# A fitted model's guesses for materials that may not exist (not first-principles results)

[ML-r²SCAN+rVV10] amorphous B59Al41 oxynitride with 6% N (remark: a learned potential made the glass): elastic modulus = 77 GPa